ML estimates (not first-principles results):

## Ga0.52H0.25N0.23 glass (ρ = 2.172 g/cm³)
ML-r2SCAN+rVV10 results
remark: a learned potential made the glass
formation energy relative to the pure elements: -0.24 eV/atom

## silicon lanthanum aluminum oxynitride glass (Si0.7La0.22Al0.08O1.105N0.497)
ML-r2SCAN+rVV10 results
remark: a learned potential made the glass
formation energy relative to the pure elements: -2.55 eV/atom

## Se0.62S0.2Ge0.18 glass
ML-r2SCAN+rVV10 results
remark: a learned potential made the glass
formation energy relative to the pure elements: -0.08 eV/atom

## S0.47Sb0.29Ge0.24 glass
ML-r2SCAN+rVV10 results
remark: a learned potential made the glass
formation energy relative to the pure elements: -0.14 eV/atom

## Zn0.6Sn0.24Mg0.16O1.24 glass
ML-r2SCAN+rVV10 results
remark: a learned potential made the glass
formation energy relative to the pure elements: -1.81 eV/atom

## amorphous Ni53Hf35Zr12 oxide
ML-r2SCAN+rVV10 results
remark: a learned potential made the glass
formation energy relative to the pure elements: -2.88 eV/atom

## Si0.59Sr0.25Ge0.16O1.75 glass
ML-r2SCAN+rVV10 results
remark: a learned potential made the glass
formation energy relative to the pure elements: -2.87 eV/atom

## amorphous Ta62Au38 oxynitride with 37% N
ML-r2SCAN+rVV10 results
remark: a learned potential made the glass
formation energy relative to the pure elements: -1.93 eV/atom

## Y0.62Zr0.38O1.69 glass
ML-r2SCAN+rVV10 results
remark: a learned potential made the glass
formation energy relative to the pure elements: -3.77 eV/atom

## In0.52Sn0.31W0.17O1.91 glass
ML-r2SCAN+rVV10 results
remark: a learned potential made the glass
formation energy relative to the pure elements: -1.88 eV/atom

## Te0.71P0.17Se0.12 glass
ML-r2SCAN+rVV10 results
remark: a learned potential made the glass
formation energy relative to the pure elements: 0.13 eV/atom

## Ni0.62Si0.21Al0.17 glass
ML-r2SCAN meta-GGA results
remark: a learned potential made the glass
formation energy relative to the pure elements: -0.44 eV/atom

## amorphous Zn83Ga17 oxide
ML-r2SCAN+rVV10 results
remark: a learned potential made the glass
formation energy relative to the pure elements: -1.62 eV/atom

## Te0.66Ge0.3Se0.04 glass
ML-r2SCAN+rVV10 results
remark: a learned potential made the glass
formation energy relative to the pure elements: 0.06 eV/atom

## Se0.84Sn0.16 glass
ML-r2SCAN+rVV10 results
remark: a learned potential made the glass
formation energy relative to the pure elements: -0.08 eV/atom

## As0.34Te0.27Ga0.25Se0.14 glass
ML-r2SCAN+rVV10 results
remark: a learned potential made the glass
formation energy relative to the pure elements: -0.18 eV/atom

## Ge0.53S0.32Ga0.15 glass
ML-r2SCAN+rVV10 results
remark: a learned potential made the glass
formation energy relative to the pure elements: -0.16 eV/atom

## Cu0.61B0.22La0.17 glass
ML-r2SCAN meta-GGA results
remark: a learned potential made the glass
formation energy relative to the pure elements: -0.07 eV/atom

## Se0.52S0.3Ge0.18 glass
ML-r2SCAN+rVV10 results
remark: a learned potential made the glass
formation energy relative to the pure elements: -0.08 eV/atom

## Fe0.43W0.38B0.19 glass
ML-r2SCAN meta-GGA results
remark: a learned potential made the glass
formation energy relative to the pure elements: 0.18 eV/atom

## Si0.43B0.39Ca0.18O1.63 glass
ML-r2SCAN+rVV10 results
remark: a learned potential made the glass
formation energy relative to the pure elements: -2.88 eV/atom

## amorphous Ge14As11Se35Ba40
ML-r2SCAN+rVV10 results
remark: a learned potential made the glass
formation energy relative to the pure elements: -1.32 eV/atom

## amorphous Al72B22As6 oxide
ML-r2SCAN+rVV10 results
remark: a learned potential made the glass
formation energy relative to the pure elements: -2.95 eV/atom

## B-N-Si glass (23 at.% N and 19 at.% Si, balance B, ρ = 2.115 g/cm³)
ML-r2SCAN+rVV10 results
remark: a learned potential made the glass
formation energy relative to the pure elements: -0.17 eV/atom